Estimates for ideal, clean interfaces

| Crystal | Theory | Work of interfacial separation [J/m^2] |
|---|---|---|
| dimolybdenum carbide (010) on a Nb₆C₅ (111̄) substrate | ML-estimated r²SCAN+rVV10 | 4.66 |